Estimated by a model fitted to DFT

Calculations on P63mc Ru7B3(0001) on Fm-3m Ir(110) with ML-r²SCAN+rVV10 yield a work per unit area to separate the interface into two free surfaces of 4.85 J/m2.
With ML-r²SCAN+rVV10, we obtain for Mo3B2(100) [P4/mbm] grown on W2C(111) [Pbcn] a work per unit area to separate the interface into two free surfaces of 5.27 J/m2.